Values estimated by a neural network for known or invented materials.

trigonal ScBeIO6 (#163) was studied in ML-DFT-r2SCAN, where its cohesive energy equals 4.74 eV/atom.

Within ML-r²SCAN+rVV10, orthorhombic KBO4H4 (#38) is found to have a cohesive energy of 4.47 eV/atom.

Within ML-r²SCAN+rVV10, orthorhombic Hg3Cd3Cs4Te8 (#35) is found to have a cohesive energy of 2.36 eV/atom.

Ba3GaPt2 (Cmm2) was studied in ML-DFT-r2SCAN, where its cohesive energy equals 4.12 eV/atom.

Within ML-r²SCAN+rVV10, BaMgZnBi2 (P3m1) is found to have a cohesive energy of 2.78 eV/atom.

orthorhombic Al2BiYO6 (#36) was studied in ML-DFT-r2SCAN, where its cohesive energy equals 6.05 eV/atom.

TlSr2SbO6 (P21/c) was studied in ML-DFT-r2SCAN, where its cohesive energy equals 4.67 eV/atom.

Within ML-r²SCAN+rVV10, monoclinic BiAgBaTe3 (#11) is found to have a cohesive energy of 3.43 eV/atom.

orthorhombic NiCu4SrAsO7 (#62) was studied in ML-DFT-r2SCAN, where its cohesive energy equals 4.42 eV/atom.

Within ML-DFT-r2SCAN, La6Be9Cu2Mo2O18 (R-3) is found to have a cohesive energy of 6.24 eV/atom.

monoclinic MnHf7YCaN10 (#12) was studied in ML-DFT-r2SCAN, where its cohesive energy equals 6.90 eV/atom.

orthorhombic Sn2PdSr (#63) was studied in ML-DFT-r2SCAN, where its cohesive energy equals 3.81 eV/atom.

GeSb (R-3m) was studied in ML-DFT-r2SCAN, where its cohesive energy equals 3.11 eV/atom.

trigonal Nb8MnS16 (#164) was studied in ML-r²SCAN+rVV10, where its cohesive energy equals 5.54 eV/atom.

rhombohedral Pb8InCs5 (#166) was studied in ML-r²SCAN+rVV10, where its cohesive energy equals 2.48 eV/atom.

Within ML-DFT-r2SCAN, tetragonal AlHf4Ge5 (#123) is found to have a cohesive energy of 5.34 eV/atom.

Within ML-DFT-r2SCAN, orthorhombic Ni2TiSc5 (#55) is found to have a cohesive energy of 4.47 eV/atom.

Within ML-DFT-r2SCAN, K2YbBe2F8 (R-3m) is found to have a cohesive energy of 4.98 eV/atom.

BaMnGa2S5 (P21/m) was studied in ML-DFT-r2SCAN, where its cohesive energy equals 4.12 eV/atom.

triclinic LaP5Sb2S12 (#1) was studied in ML-r²SCAN+rVV10, where its cohesive energy equals 3.74 eV/atom.

monoclinic In2AgN5 (#12) was studied in ML-r²SCAN+rVV10, where its cohesive energy equals 3.89 eV/atom.

Within ML-DFT-r2SCAN, trigonal GaYS (#164) is found to have a cohesive energy of 4.76 eV/atom.

Within ML-r²SCAN+rVV10, orthorhombic BiHgAcNaKAs (#26) is found to have a cohesive energy of 2.77 eV/atom.

Within ML-r²SCAN+rVV10, rhombohedral BaTl2S2 (#166) is found to have a cohesive energy of 3.85 eV/atom.